Calculated results with some random noise added

Al1 N1, C–vacancy defect pair (C_N–V_Al)
functional: approximate HSE06 hybrid DFT
remark: C_N–v_Al(0) can rearrange into a lower defect; C_N–v_Al can rearrange into a lower defect; v_Al can rearrange into a lower defect
binding energy (positive if they attract) (between neutral defects): 2.26 eV

α-quartz SiO2 (P3221), Zr on Si's site next to interstitial K
functional: approximate HSE06 hybrid DFT
binding energy (positive if they attract) (Zr_Si(0) + K_i(+1) → Zr_Si–K_i(+1)): 0.49 eV

4H-SiC, B–B defect pair (B_C–B_C)
functional: approximate HSE06 hybrid DFT
binding energy (positive if they attract) (B_C(-1) + B_C(-1) → B_C–B_C(-2)): -0.4 eV

ordered Hf0.5Zr0.5O2 (Pc, monoclinic), W–Y defect pair (W_Hf–Y_Hf), alloy with ordered site occupancy
functional: approximate HSE06 hybrid DFT
binding energy (positive if they attract) (W_Hf(+1) + Y_Hf(-1) → W_Hf–Y_Hf(0)): 0.24 eV

cubic Y2O3 (Ia-3, cubic), Al–N defect pair (Al_Y–N_O)
functional: approximate HSE06 hybrid DFT
binding energy (positive if they attract) (Al_Y(0) + N_O(+3) → Al_Y–N_O(+3)): 2.55 eV

beta-Ga2O3 (C2/m), N on O's site next to interstitial H
functional: approximate HSE06 hybrid DFT
binding energy (positive if they attract) (N_O(+2) + H_i(+1) → N_O–H_i(+3)): -0.16 eV

Ge, Al–F defect pair (Al_Ge–F_i)
functional: approximate HSE06 hybrid DFT
binding energy (positive if they attract) (between neutral defects): 1.98 eV

m-HfO2, Mg–vacancy defect pair (Mg_Hf–V_O)
functional: approximate HSE06 hybrid DFT
binding energy (positive if they attract) (Fermi level at the conduction band's bottom): -0.45 eV